ML-r²SCAN predicts that Ir3Os on amorphous ZrO2 with 2 O/nm² between them (remark: a learned potential made the glass) has a unrelaxed work of separation of 2.2 J/m².

ML-r2SCAN+rVV10 with HSE06 band edges gives Pnma SrCaGe(100) on I-42d CuInS2(101) a valence offset (film less substrate) of 0.8 eV.